Estimates, from a fitted model

# ML-estimated energy of formation [eV/atom]; ML-estimated Debye temperature [K]; ML-estimated thermal conductivity [W/(m K)]; ML-estimated volume per atom V₀ [Å³ per atom]; ML-estimated incompressibility [GPa]
Tm(TlTe)3 = -0.69 130 0.483 32.9 24.5
NaCaN = -0.53 470 4.65 16.92 66
Rb2NaLuBr6 = -2.1 150 0.63 34.3 17.2
OsSn2 = -0.01 280 19.2 20.1 138
Fe0.48Ni0.52 = -0.06 430 143 11.44 176
HfTi2O6 = -3.4 560 3.40 11.03 177
MnH2SeO5 = -1.2 330 1.68 11.11 37.6
NCl3 = 0.09 160 1.58 25.0 6.8